Values estimated by a neural network for known or invented materials (not first-principles results).

With ML-r²SCAN, we obtain for Y4Sc3Te8 (space group I4/mmm) a cohesive energy of 4.62 eV atom⁻¹. With ML-r²SCAN, we obtain for Y3Cu2SF9 (space group C222) a cohesive energy of 5.52 eV atom⁻¹. With ML-r²SCAN, we obtain for Na9Si10BiCO28 (space group P21/m) a cohesive energy of 5.58 eV atom⁻¹. With ML-r²SCAN, we obtain for Ra7Ba25O32 (space group Pm-3m) a cohesive energy of 5.06 eV atom⁻¹. With ML-r²SCAN, we obtain for ZnAs3O5 (space group P-1) a cohesive energy of 4.00 eV atom⁻¹. Calculations on BaAgW2O8 (space group P-1) with ML-r²SCAN yield a cohesive energy of 5.86 eV atom⁻¹. With ML-r²SCAN, we obtain for Hf4O4S3 (space group Amm2) a cohesive energy of 7.01 eV atom⁻¹. With ML-r2SCAN+rVV10, we obtain for Y2CuAlTe4 (space group Cmcm) a cohesive energy of 4.36 eV atom⁻¹. With ML-r2SCAN+rVV10, we obtain for Pd4Br5Cl11 (space group P1) a cohesive energy of 2.50 eV atom⁻¹. Calculations on La3Th4Ga3 (space group P4/mbm) with ML-r²SCAN yield a cohesive energy of 4.75 eV atom⁻¹. Calculations on In5O8 (space group C2/m) with ML-r²SCAN yield a cohesive energy of 4.28 eV atom⁻¹. Calculations on CaAlCo3Ag (space group P21/m) with ML-r²SCAN yield a cohesive energy of 3.88 eV atom⁻¹. Calculations on Tl2USnTe4 (space group P2/m) with ML-r2SCAN+rVV10 yield a cohesive energy of 3.60 eV atom⁻¹. Calculations on Sc2Sn17Cu6Ga3Si25S4 (space group Amm2) with ML-r²SCAN yield a cohesive energy of 4.03 eV atom⁻¹. With ML-r²SCAN, we obtain for Ca2AuPt2 (space group C2/m) a cohesive energy of 4.66 eV atom⁻¹. With ML-r²SCAN, we obtain for Ti2VSbRu6Au10 (space group P2/m) a cohesive energy of 4.53 eV atom⁻¹. Calculations on CaFeCoGe4O (space group C2) with ML-r²SCAN yield a cohesive energy of 4.28 eV atom⁻¹. Calculations on Sn2O (space group P4/nmm) with ML-r2SCAN+rVV10 yield a cohesive energy of 4.03 eV atom⁻¹. With ML-r²SCAN, we obtain for Rh5Ru3 (space group Cmmm) a cohesive energy of 5.74 eV atom⁻¹. Calculations on ScNi5Si (space group P4/mmm) with ML-r²SCAN yield a cohesive energy of 4.93 eV atom⁻¹. Calculations on ordered Mg0.75Zn0.25Se (space group I4/mmm) with ML-r2SCAN+rVV10 yield a cohesive energy of 3.49 eV atom⁻¹. Calculations on Sr2Ir3SnSb4 (space group P-4m2) with ML-r2SCAN+rVV10 yield a cohesive energy of 4.66 eV atom⁻¹. Calculations on GaTa(PO4)2(SO4) (space group Cc) with ML-r²SCAN yield a cohesive energy of 5.49 eV atom⁻¹. With ML-r²SCAN, we obtain for Ba9Ca17MnO27 (space group P3m1) a cohesive energy of 5.46 eV atom⁻¹. With ML-r²SCAN, we obtain for TaNb2N3 (space group P-6m2) a cohesive energy of 7.19 eV atom⁻¹. Calculations on Y5MnV2SnPd11 (space group P4mm) with ML-r²SCAN yield a cohesive energy of 4.83 eV atom⁻¹. With ML-r²SCAN, we obtain for Si3Sn3Bi5As5 (space group P3m1) a cohesive energy of 3.11 eV atom⁻¹. Calculations on Ca3LaIr (space group C2/m) with ML-r²SCAN yield a cohesive energy of 3.78 eV atom⁻¹. Calculations on LiTaH2O4 (space group P2/m) with ML-r2SCAN+rVV10 yield a cohesive energy of 5.45 eV atom⁻¹. With ML-r²SCAN, we obtain for SrGeS2 (space group Pmc21) a cohesive energy of 4.22 eV atom⁻¹. With ML-r²SCAN, we obtain for Mg2Re7N14 (space group P42/n) a cohesive energy of 5.56 eV atom⁻¹. With ML-r2SCAN+rVV10, we obtain for Rb2Nb3V3O16 (space group C2/c) a cohesive energy of 6.18 eV atom⁻¹.